| formula | symmetry | case | functional | remark | result |
|---|---|---|---|---|---|
| Sc3NiBi4 (100) surface | Immm, orthorhombic | - | ML-DFT (r2SCAN) | - | surface energy σ 0.60 J m-2 |
| ordered GeS0.25Se0.75 | R3m, rhombohedral | germanium–sulfur anti-site defect pair, charge: 0 | ML-r²SCAN+rVV10 | - | close anti-site pair energy 1.43 eV |
| ordered Cs0.5K0.5ScO2 (101) surface | Pc, monoclinic | - | ML-r²SCAN+rVV10 | - | surface energy σ 0.90 J m-2 |
| InSCl | P-3m1 | - | ML-optB86b-vdW | - | estimated band gap Eg 1.85 eV |
| Mo4Co3Ga5 | Amm2, orthorhombic | - | ML-r²SCAN, quasi-harmonic to first order | - | αV/3 at 300 K (r2SCAN) 10.0 ppm/°C |
| Sr4CuO5 | I4/m | (001) surface | an ML model of the study of adsorption in HSE06 (starting from r²SCAN's structures) | - | energy of fluorine adsorption with the Heyd–Scuseria–Ernzerhof (HSE06) functional 0.45 eV |
| Cr2Pt9Sb | P4/mmm | Pt and Sb on each other's sites, charge: 0 | ML-DFT (r2SCAN) | - | close anti-site pair energy 0.34 eV |
| Sn(101)/1L-antimonene junction | - | - | ML-r²SCAN+rVV10 | - | unrelaxed work of separation W_sep 0.44 J m-2 |
| Ga18Se35Te47 glass | - | - | ML-r²SCAN+rVV10 | a learned potential made the glass | Young's modulus of elasticity 21.8 GPa |
| La3Zn6CoSn2 | Cmcm | (010) surface | ML-DFT (r2SCAN) | - | E_vac − EF 3.38 eV |
| Mg8AuAl2 | Immm, orthorhombic | - | ML-DFT (r2SCAN) | - | enthalpy of formation -0.11 eV atom⁻¹ |
| Mg2PuF8 | C2, monoclinic | - | ML-DFT (r2SCAN) | - | hole eff. mass 30.0 m₀ |
| amorphous Si89Ti11 oxide | - | - | ML-r²SCAN+rVV10 | a learned potential made the glass | energy of formation -3.00 eV atom⁻¹ |
| ordered InSe0.25S0.75 | P6_3/mmc, hexagonal | - | ML-r²SCAN+rVV10 | - | bulk modulus B 29.9 GPa |
| LaScBi2Se6 | P1, triclinic | - | ML-DFT (r2SCAN) | - | low-frequency dielectric constant 34.5 |
| ZrPt3 contact on CdSe(10-10) | - | - | ML-DFT (r2SCAN) | - | specific interface energy γi 1.06 J m-2 |
| InOCl | Pmmn | - | ML-hybrid DFT (HSE06) | - | high-frequency dielectric constant 3.31 |
| HfRu2Si2 | I4/mmm, tetragonal | - | ML-DFT (r2SCAN) | - | bulk modulus B 216 GPa |
| Li4Mg2IrRuO8 | P2/m, monoclinic | - | ML-DFT (r2SCAN) | - | r2SCAN electronic dielectric constant 6.03 |
| YF3(010) (Pnma)/Ge(110) (Fd-3m) junction | - | - | ML-r²SCAN+rVV10 | this method failed a lab check | work per unit area to separate the interface into two free surfaces 0.33 J m-2 |
| Sc2GaSn2Sb2 | Pmmm, orthorhombic | - | ML-DFT-PBEsol | - | intrinsic resistivity at 300 K 21.7 uOhm cm |
| GaAs0.5625P0.125Sb0.3125–GaAsSb (Sb content 31.25%) heterointerface, (001) orientation, at the in-plane lattice constant of InP | - | - | ML-HSE06 with spin–orbit coupling | this method failed a lab check | conduction band offset (second layer relative to the first layer) -0.07 eV |
| In0.5Al0.1875Ga0.3125As–In0.125Al0.875As0.8125Sb0.1875 heterointerface, (001) orientation, at the in-plane lattice constant of InP | - | - | ML-HSE06 with spin–orbit coupling | this method failed a lab check | conduction band offset (second layer relative to the first layer) 0.62 eV |
| GaAl3Sb4 | P-43m | Ag on Sb's site | ML-hybrid DFT (HSE06) | further charges may be stable | acceptor level (0/−1) above Ev 0.40 eV |
| MgTiGa2 (201) surface | P4/mmm, tetragonal | - | ML-DFT (r2SCAN) | - | E_vac − EF 4.04 eV |
| NbS2/1L-ZrS3 junction | - | - | ML-r²SCAN+rVV10 | - | unrelaxed work of separation W_sep 0.28 J m-2 |
| Sr7Sn2RuN2 | Cmmm | - | ML-DFT (r2SCAN) | - | ωp 1.80 eV |
| TaN on ZnSe(110) | - | - | ML-DFT (r2SCAN) | - | specific interface energy γi -0.51 J m-2 |
| KTl5Ag4S10 | I-4, tetragonal | - | ML-hybrid DFT (HSE06) | - | estimated band gap Eg 0.55 eV |
| FeCu | P4/nmm, tetragonal | copper–iron anti-site defect pair, charge: 0 | ML-DFT (r2SCAN) | - | close anti-site pair energy 0.05 eV |
| WSi2(110)/1L-ZrS3 junction | - | - | ML-r²SCAN+rVV10 | - | unrelaxed work of separation W_sep 1.77 J m-2 |
| BaPtS3 | P6_3/mmc, hexagonal | neutral barium vacancy (VBa), Ba-rich | ML-DFT (r2SCAN) | - | defect formation energy 7.11 eV |